Surrogate-model predictions

estimated HSE06 predicts that a complex of Si in place of one Ga atom and Y at a Ga site in β-Ga2O3 has a binding energy (positive if they attract) (Si_Ga(+1) + Y_Ga(0) → Si_Ga–Y_Ga(+1)) of 0.1 eV.

ML-predicted HSE06 gives Mn occupying one Al site next to substitutional Mg on the Al site in theta-Al2O3 (space group C2/m) (remark: shallow levels aren't counted) a -1/-2 ionization level above the VBM of 3.89 eV.